All values below are estimates from a machine-learned model of what the named method would give, not calculations or measurements. Some random noise has been added.

For Ni at an interstitial site at the plane of contact between Zn₀.₇Zr₀.₃O₁.₃ and Si (100) (remark: an idealized interface; a learned potential made the glass), the bulk-to-interface transfer energy (dopant energy at the best interface site minus that in the semiconductor) at the ML-estimated DFT (r2SCAN) level of theory is about -0.23 eV.
The value we adopt for the ML-estimated DFT (r2SCAN) dopant segregation energy (best interface site relative to the semiconductor interior, negative if the interface is preferred) of one W atom in an interstitial position placed at the Zr₅Si₃-on-Si (111) interface (remark: an idealized interface) is -3.6 eV.
The ML-estimated hybrid DFT (HSE06) value of the binding energy of the complex for neutral pair from neutral constituents (positive means attraction) for the Fe–Zn complex ($\mathrm{Fe_{La}}$–$\mathrm{Zn_{i}}$) in hexagonal lanthanum(III) oxide is 2.9 eV.
The interfacial work of separation for a layer of NiAl (110) on a substrate of WB (112) (α-MoB type) with a sheet density of 1.1e15 F atoms per cm² sandwiched between them (remark: not checked against measurements), according to ML-estimated DFT (r2SCAN), is about 0.80 J m-2.
The ML-estimated hybrid DFT (HSE06) data give the sequential binding energy (energy with which the preformed neutral cluster holds one further neutral interstitial) for one S atom in an interstitial position held at the As3V complex in diamond-cubic germanium (Fd-3m) as 1.47 eV.
We consider B on the Si sublattice where Ti₂In₅ (relaxed from COD 7222709) meets Si (111) (remark: an idealized interface), for which the ML-estimated DFT (r2SCAN) dopant segregation energy (best interface site relative to the semiconductor interior, negative if the interface is preferred) is about -1.0 eV.
Going by ML-estimated hybrid DFT (HSE06), the binding energy of the complex for neutral defects (positive means attraction) for the complex formed by Ba incorporated on the In sublattice and Ga incorporated on the In sublattice in bixbyite diindium trioxide (Ia-3, no. 206) should be 0.2 eV.
Applied to Ce (001)/Zr-terminated ZrB₂ (0001) (aluminium diboride type) with 1 ML of S between film and substrate (remark: this method has passed no lab check, and failed one on pairs that react), ML-estimated r2SCAN+rVV10 gives the relaxed work of adhesion as about 2.3 J m-2.
[ML-estimated DFT (r2SCAN)] The separation energy per unit area (after relaxation, impurity kept on the side that minimizes the energy) for the W (110)/LaPO₄ (010) (monazite type) interface after the addition of a sheet density of 4.6e14 Mg atoms per cm² (remark: not checked against measurements) is 0.71 J m-2.
Checked the ML-estimated hybrid DFT (HSE06) association energy (neutral pair from neutral constituents, positive means attraction) for Sr on Ge's site next to interstitial Cl in diamond-cubic Ge (Fd-3m) and got about 1.7 eV.
The entry for the complex formed by gallium-site nickel and arsenic-site carbon in zinc-blende gallium(III) arsenide (F-43m) records the ML-estimated hybrid DFT (HSE06) binding energy (positive if they attract) (between neutral defects) as -0.4 eV.
